crystal; symmetry; system; functional; remark; result
Ba3In on amorphous ZrO2; -; -; ML-r2SCAN meta-GGA; a learned potential made the glass; unrelaxed work of separation 2.8 J m-2
GaAs/ZnMgSe (Zn content 87.5%) interface (substrate: GaAs(001)); -; -; ML-HSE06 + SOC; this method failed a lab check; Ev(GaAs) - Ev(Zn₀.₈₇₅Mg₀.₁₂₅Se) 1.0 eV
Lu4GeSnO6; P21/m; -; ML-r2SCAN+U; -; predicted VBM–CBM gap 0.4 eV
Mo₀.₄₈Sr₀.₂₆Ta₀.₂₆ amorphous alloy; -; -; ML-r2SCAN meta-GGA; "a learned potential made the glass; the modulus is about 15% above a fully relaxed glass's"; Young's modulus E 48 GPa
ScRh3 on AlGaSb2(001); -; -; ML-r2SCAN meta-GGA; -; energy per unit interface area -0.2 J m-2
Bi; R-3m; dilute Y solute; ML-r2SCAN+rVV10; -; solution energy relative to the elemental solute -0.8 eV
Al₄TeAg₂; Pbam, #55; (110) facet; ML-r2SCAN meta-GGA; -; work function φ 4.2 eV
Cs2SnTe4; C2/m; -; ML-r2SCAN+rVV10; -; effective mass of holes 0.9 mₑ
Na₂AlIn₂GeTe₃; P1̄, #2; (1̄11) facet, from the bulk band edges; ML-r2SCAN meta-GGA; -; valence band maximum below the vacuum level 4.5 eV
ordered BeSiAs₀.₅P₁.₅; C2, #5; Zn interstitial (Znᵢ), under the most favorable growth conditions for the defect; ML-r2SCAN with HSE06 band edges; further charges may be stable; energy of defect formation with the Fermi level at the gap centre 3.0 eV
LuYFe₂C₂; P4̄m2, #115; (101) facet; ML-r2SCAN meta-GGA; -; specific surface energy 1.9 J m-2
In₂TeS₂; I4₁md, #109; neutral missing S atom (v_S), S-rich conditions; ML-r2SCAN meta-GGA; -; energy of formation 2.0 eV
a-Nb₀.₃₉Si₀.₃₁La₀.₃O₂.₀₄; -; -; ML-r2SCAN+rVV10; a learned potential made the glass; density 4.6 g cm⁻³
face-centered cubic Ag(111)/hexagonal SrCuAs(0001); -; -; ML-r2SCAN+rVV10; this method failed a lab check; work of separation 1.1 J m-2
CuSeF₆; C2/c, #15; -; ML-r2SCAN meta-GGA; -; ΔEf -1.8 eV/atom
Ba₂Pd₄PtSi₃; P1, #1; -; ML-r2SCAN meta-GGA; -; bulk elastic modulus 87 GPa
SrCuGa₂Al; C2, #5; -; ML-r2SCAN meta-GGA; -; shear modulus of elasticity 42 GPa
Os(101̄0)/1L PtS₂; -; -; ML-r2SCAN+rVV10; -; unrelaxed work of separation W_sep 3.0 J m-2
a-Al₀.₅₅Si₀.₃₇As₀.₀₈; -; -; ML-r2SCAN meta-GGA; a learned potential made the glass; ε(0) 15
SiSn (Sn content 12.5%)/In₀.₀₆₂₅Ga₀.₉₃₇₅As₀.₆₈₇₅P₀.₃₁₂₅ interface (substrate: Ge(001)); -; -; ML-HSE06 + SOC; this method failed a lab check; Ev(Si₀.₈₇₅Sn₀.₁₂₅) - Ev(In₀.₀₆₂₅Ga₀.₉₃₇₅As₀.₆₈₇₅P₀.₃₁₂₅) 0.2 eV
KLiPO₃F·H₂O; P2₁/c, #14; -; ML-r2SCAN meta-GGA; without LO-TO splitting; highest phonon wavenumber at q = 0 (without LO–TO splitting) 3460 1/cm
AgTaO₃/KNbO₃ interface (substrate: Ba₀.₅Sr₀.₅TiO₃(001)); -; -; an ML model of a dielectric-dependent hybrid + SOC; this method failed a lab check; Ec(KNbO₃) - Ec(AgTaO₃) -0.8 eV
Zr2GaAl3; Pmmn; (110) surface; ML-r2SCAN meta-GGA; -; specific surface energy 1.7 J m-2
Mg₅N₃; Cmcm, #63; (010) facet; ML-r2SCAN meta-GGA; -; work function φ 3.0 eV